| formula | space group | theory | rigidity modulus [GPa] |
|---|---|---|---|
| SrIrSi3 | I4mm | ML-r2SCAN meta-GGA | 57 |